Calculated results with some random noise added

Crystal & Symmetry & Case & Method & Complex binding energy (positive if bound) for neutral defects [eV] \\
\hline
orthorhombic hafnium(IV) oxide (HfO$_{2}$) & No. 29 & $\mathrm{Si_{Hf}}$–$\mathrm{Al_{Hf}}$ & approximate hybrid DFT (HSE06) & 0.54 \\